About these data: all values are estimated by a machine-learned model of the named method and are neither calculated nor measured. Some random noise has been added.

Estimated interfacial dopant segregation energy for the Te-on-Si substitution placed at the Mg2La (relaxed from COD 2206344)-on-Si(111) interface (remark: an idealized interface) (ML-r2SCAN): about -1.8 eV.
According to ML-r2SCAN, the segregation energy (minimum dopant energy over interface sites minus its energy within the semiconductor) for an extra Fe atom between lattice sites at the buried interface of Nb (bcc)-covered Ge(001) (remark: an idealized interface) equals -2.65 eV.
Evaluating the minimum segregation energy (interface minus semiconductor interior, at the most favourable site) for the Cu_i defect at the boundary between SiGe(001) and a film of TiNi2Ga (remark: an idealized interface) with ML-r2SCAN gives -1.3 eV.
Method: ML-r2SCAN; property: segregation energy (best interface site versus semiconductor bulk, negative values favour pile-up); structure: an interface between RhSi (FeSi type) and Si(001) containing an interstitial F atom (remark: an idealized interface); value: -1.7 eV.
As for an interface between Au (fcc) and Si(110) containing interstitial vanadium (remark: an idealized interface), the dopant segregation energy with ML-r2SCAN comes out at -1.4 eV.
ML-r2SCAN | substitutional B on the Si site at the interface between Y2In and Si(111) (remark: an idealized interface) | interface segregation energy (lowest-energy interface site minus semiconductor bulk site) | -1.4 eV
The ML-r2SCAN functional places the best-site segregation energy for an interface between Pt and Si(111) containing a single Al interstitial (remark: an idealized interface) at -3.1 eV.
Going by ML-r2SCAN, the interface segregation energy (lowest-energy interface site minus semiconductor bulk site) for a single Pd interstitial at the Si(001) face beneath a layer of NbGe2 (remark: an idealized interface) should be -2.0 eV.
